Machine-learning estimates, not calculations

Task: estimate the ML-HSE result for V_Te-mediated N_Te diffusion in cubic cadmium telluride (CdTe) (F-43m) (zinc-blende, q = +2).
Answer: migration barrier 1.41 eV